Surrogate-model predictions

According to surrogate r2SCAN+rVV10, Pm-3m NdZn(111) on P63/mmc Ti3SiC2(0001) has a work of separation per unit area of 3.54 J/m2.
According to surrogate r2SCAN+rVV10, Immm Nb3B4(101) on R-3m YOF(0001) (remark: this method failed a lab check: work of separation) has a work of separation per unit area of 0.99 J/m2.
At the surrogate r2SCAN+rVV10 level, Cmcm ZrSi(001)/P6<sub>3</sub>/mmc Ru(10-10) shows a work of separation per unit area of 4.4 J/m2.
At the surrogate r2SCAN+rVV10 level, Im-3m Nb(110)/I4/mcm CuAl<sub>2</sub>(101) shows a work of separation per unit area of 3.44 J/m2.
At the surrogate r2SCAN+rVV10 level, P4/mbm YB<sub>4</sub>(001)/R-3c AlF<sub>3</sub>(01-12) (remark: this method failed a lab check: work of separation) shows a work of separation per unit area of 1.6 J/m2.
According to surrogate r2SCAN+rVV10, I4/mcm Ta<sub>2</sub>B(101)/C2/m Hf<sub>2</sub>Te(001) has a work of separation per unit area of 2.62 J/m2.
At the surrogate r2SCAN+rVV10 level, Fm-3m Co<sub>2</sub>FeAl(100)/I4/mmm TiH<sub>2</sub>(101) shows a work of separation per unit area of 3.74 J/m2.
At the surrogate r2SCAN+rVV10 level, Pm-3m ScAl<sub>3</sub>(110)/Pnma LaGaO<sub>3</sub>(001) (remark: this method failed a lab check: work of separation) shows a work of separation per unit area of 2.08 J/m2.
At the surrogate r2SCAN+rVV10 level, I4/mmm In(110)/Pm-3m HoTl(100) shows a work of separation per unit area of 2.1 J/m2.
At the surrogate r2SCAN+rVV10 level, R-3m KPrTe<sub>2</sub>(0001)/R3m InSe(0001) shows a work of separation per unit area of 0.23 J/m2.
At the surrogate r2SCAN+rVV10 level, P63/mmc Er(10-11) on Fm-3m TbAs(100) shows a work of separation per unit area of 2.43 J/m2.
According to surrogate r2SCAN+rVV10, R-3m KPrS<sub>2</sub>(10-14)/F-43m InAs(100) has a work of separation per unit area of 0.62 J/m2.
According to surrogate r2SCAN+rVV10, Pm-3m ScPd<sub>3</sub>(110)/Pnma LaScO<sub>3</sub>(100) (remark: this method failed a lab check: work of separation) has a work of separation per unit area of 2.15 J/m2.
At the surrogate r2SCAN+rVV10 level, I41/amd Sn(100) on Im-3m Fe(100) shows a work of separation per unit area of 3.21 J/m2.
According to surrogate r2SCAN+rVV10, I4/mmm MoSi2(110) on Fm-3m Rb2PtCl6(111) (remark: this method failed a lab check: work of separation) has a work of separation per unit area of 0.77 J/m2.
At the surrogate r2SCAN+rVV10 level, R-3c LaCuO<sub>3</sub>(01-12)/Fm-3m Ag(100) shows a work of separation per unit area of 2.16 J/m2.